Surrogate-model predictions

Task: estimate the ML-r2SCAN+rVV10 result for the WC-type ZrTe(101̄0)/orthorhombic CoGe₂(110) interface.
Answer: work of separation 1.08 J/m²

Task: estimate the ML-r2SCAN+rVV10 result for the hexagonal Hf(101̄1)/tetragonal NbP(001) interface.
Answer: work of separation 4.32 J/m²

Q: What does ML-r2SCAN+rVV10 give for the face-centered cubic Au(100)/monoclinic MoO₂(101̄) interface?
A: The work of separation is 0.71 J/m².

Q: What does ML-r2SCAN+rVV10 give for Pm-3m VTc(100) on Pm-3m Ti3AlN(111)?
A: The work of separation is 5.05 J/m².

Q: What does ML-r2SCAN+rVV10 give for Ir(001) on Si3N4(0001) (β-silicon nitride structure) (remark: this method failed its lab check)?
A: The work of separation is 2.8 J/m².

Task: estimate the ML-r2SCAN+rVV10 result for the cubic YB₁₂(110)/face-centered cubic Au(100) interface.
Answer: work of separation 2.75 J/m²

Q: What does ML-r2SCAN+rVV10 give for Cmcm ZrSi(001) on R-3 BaSnF6(01-12) (remark: this method failed a lab check: work of separation)?
A: The work of separation is 1.71 J/m².

Q: What does ML-r2SCAN+rVV10 give for Pm-3m ZrRh3(110) on Fd-3m MgAl2O4(100) (remark: this method failed a lab check: work of separation)?
A: The work of separation is 2.7 J/m².